# Machine-learning estimates for materials that may not exist (not first-principles results)

Task: estimate the ML-r2SCAN+rVV10 result for Ge₂La₆PTe₃ [C2/m].
Answer: bulk modulus 61 GPa

Q: What does ML-r²SCAN give for Ga₈Ni₂₈PdZn₂ [Cmmm]?
A: The bulk modulus is 201 GPa.